Estimates only: a machine-learned model predicted what each named method would give, and no value below is a calculation or measurement. Some random noise has been added.

In this work, the segregation energy (minimum dopant energy over interface sites minus its energy within the semiconductor) for the Ru interstitial located at the Si(110)/AuSn boundary (remark: an idealized interface) at the estimated r²SCAN level is -1.05 eV.
For a single Mo interstitial at the Fe (bcc)/Ge(110) interface (remark: an idealized interface), estimated r²SCAN gives the segregation energy (final minus initial energy as the dopant leaves the semiconductor interior for the best interface site) as -2.89 eV.
The predicted segregation energy (best interface site versus semiconductor bulk, negative values favour pile-up) for the a-ScTaO4/Si(001) heterointerface hosting one Li atom in an interstitial position (remark: an idealized interface; a learned potential made the glass), using estimated r²SCAN, is about -2.1 eV.
For a single Ag interstitial at the interface of Sn on Si(110) (remark: an idealized interface), the interface segregation energy expected from estimated r²SCAN is -2.39 eV.
The interface segregation energy (referenced to the dopant inside the semiconductor, negative if the best interface site attracts it) obtained with estimated r²SCAN for the Cu interstitial at the interface of ReSi on SiGe(001) (remark: an idealized interface) is -1.8 eV.
Checked the estimated r²SCAN minimum segregation energy (interface minus semiconductor interior, at the most favourable site) for Se substituting for Si at the interface that Si(111) forms with TiAl (remark: an idealized interface) and got -2.9 eV.
